Estimates from a network trained on simulations for real and hypothetical materials (not first-principles results).

Calculations on Sr-terminated orthorhombic perovskite-type SrZrO3(101) with a V(110) overlayer with ML-r²SCAN+rVV10 (remark: this method failed a lab check) yield a work of separation of 1.5 J/m².
Calculations on C(110) (diamond type) with an Al(001) overlayer with ML-r²SCAN+rVV10 (remark: this method failed a lab check) yield a work of separation of 4.0 J/m².
Calculations on calcite-type MgCO3(10−14) with a TiN(001) overlayer with ML-r²SCAN+rVV10 (remark: this method failed a lab check) yield a work of separation of 0.5 J/m².
Calculations on Ti-terminated 211 MAX-type Ti2SC(0001) with a Cu(001) overlayer with ML-r²SCAN+rVV10 (remark: this method failed a lab check) yield a work of separation of 4.1 J/m².
With ML-r²SCAN+rVV10, we obtain for rock salt-type NaCl(001) with an Ag(111) overlayer (remark: this method failed a lab check) a work of separation of 0.4 J/m².
Calculations on Sn(100) on Ti2N(111) (anti-rutile structure) with ML-r²SCAN+rVV10 (remark: this method failed a lab check) yield a work of separation of 1.9 J/m².
With ML-r²SCAN+rVV10, we obtain for fluorite-type PbF2(111) with a TiAl(101) overlayer (remark: this method failed a lab check) a work of separation of 1.3 J/m².
Calculations on K-terminated cubic perovskite-type KMgF3(001) with a Pd(001) overlayer with ML-r²SCAN+rVV10 (remark: this method failed a lab check) yield a work of separation of 0.4 J/m².